# Surrogate-model predictions for real and hypothetical materials

ML-r²SCAN+rVV10 run on monolayer h-BN on Ti(0001) finished: unrelaxed work of separation = 1.80 J/m²
ML-r²SCAN+rVV10 run on aluminum(110)/palladium diselenide monolayer junction finished: unrelaxed work of separation = 1.99 J/m²
ML-r²SCAN+rVV10 run on monolayer MoTe2 on NiSi2(111) finished: unrelaxed work of separation = 0.44 J/m²
ML-r²SCAN+rVV10 run on monolayer MoTe2 on Tl(10-10) finished: unrelaxed work of separation = 0.43 J/m²
ML-r²SCAN+rVV10 run on cobalt disilicide (111)/platinum disulfide monolayer junction finished: unrelaxed work of separation = 0.58 J/m²
ML-r²SCAN+rVV10 run on scandium(101̄0)/molybdenum diselenide monolayer junction finished: unrelaxed work of separation = 2.92 J/m²
ML-r²SCAN+rVV10 run on arsenic(011̄2)/phosphorene monolayer junction finished: unrelaxed work of separation = 0.39 J/m²
ML-r²SCAN+rVV10 run on lead(111)/bismuth telluride monolayer junction finished: unrelaxed work of separation = 0.43 J/m²
ML-r²SCAN+rVV10 run on niobium(110)/molybdenum diselenide monolayer junction finished: unrelaxed work of separation = 1.70 J/m²
ML-r²SCAN+rVV10 run on monolayer ZrS3 on MoSi2(110) finished: unrelaxed work of separation = 1.48 J/m²
ML-r²SCAN+rVV10 run on tin(101)/WSi₂N₄ monolayer junction finished: unrelaxed work of separation = 0.29 J/m²
ML-r²SCAN+rVV10 run on monolayer BiOBr on Ni(111) finished: unrelaxed work of separation = 0.53 J/m²
ML-r²SCAN+rVV10 run on monolayer arsenene on Pd(110) finished: unrelaxed work of separation = 2.64 J/m²
ML-r²SCAN+rVV10 run on monolayer α-In2Se3 (octahedral In down) on As(01-12) finished: unrelaxed work of separation = 0.35 J/m²
ML-r²SCAN+rVV10 run on magnesium(101̄0)/h-BN monolayer junction finished: unrelaxed work of separation = 0.20 J/m²
ML-r²SCAN+rVV10 run on cobalt(0001)/gallium(II) sulfide monolayer junction finished: unrelaxed work of separation = 0.85 J/m²